# Estimates from a network trained on simulations for possibly hypothetical materials (not first-principles results)

When a-Ta53Ca43B4 (at.%) is calculated with ML-r2SCAN meta-GGA (remark: a learned potential made the glass; the modulus is about 15% above a fully relaxed glass's), the Young's modulus is 38.5 GPa.
We ran ML-r2SCAN+rVV10 on Ca2SnSe4 in Pbam and found that its mean lattice thermal conductivity with one isotope of each element at 300 K by the Boltzmann equation in r2SCAN is 2.24 W/(m K).
When the (001) surface of Ba2MnO4 in I4/mmm is calculated with ML-RPBE, the adsorption energy of H by RPBE is -0.76 eV.
When a DyH2(111)/YCuS2(001) Schottky contact is calculated with ML-r2SCAN+rVV10 with HSE06 band edges (remark: this method failed a lab check; 4f levels left out), the electron barrier is 0.31 eV.
When amorphous Si64La30Sc6 oxynitride with 21% N is calculated with an ML model of a learned potential, the density is 3.95 g/cm³.
When a PbTiO3/La0.5Bi0.5Al0.25Sc0.75O3 heterostructure, coherently strained to (001)-oriented SrSn0.5Ti0.5O3 is calculated with an ML model of a dielectric-dependent hybrid + SOC (remark: this method failed a lab check), the hole barrier from the first layer into the second is 0.33 eV.
We ran ML-r2SCAN with HSE06's shift on amorphous N66Zr28Zn6 oxide (remark: a learned potential made the glass; this method failed a lab check) and found that its estimated Tauc gap is 4.36 eV.
When MgPd3Zn2 in P4/mmm is calculated with ML-r2SCAN meta-GGA, the formation energy is -0.65 eV/atom.
When CaMn2FeCr8S16 in R3m is calculated with ML-r2SCAN meta-GGA, the hole mass is 7.5 m_e.
We ran ML-r2SCAN+D3 on non-crystalline Si29Sb6Te7S58 (at.%) (remark: a learned potential made the glass) and found that its estimated gap without tail states is 2.39 eV.
We ran ML-r2SCAN meta-GGA on PrRuSi2 in I-42m and found that its plasma frequency is 3.13 eV.
When Cs2GeCl4 in C2/m is calculated with ML-r2SCAN meta-GGA, the electronic permittivity is 2.93.
When K/4H-SiC(000-1) is calculated with ML-r2SCAN meta-GGA, the interface energy is 2.18 J/m².
We ran ML-r2SCAN meta-GGA on Ti2VC2 in P-3m1 and found that its plasma frequency is 3.30 eV.
We ran ML-r2SCAN+rVV10 on Sc3NSe3 in P31 and found that its hole mass is 0.76 m_e.
We ran ML-r2SCAN meta-GGA on the (111) surface of In2MoO5 in P21/c and found that its surface energy is 0.78 J/m2.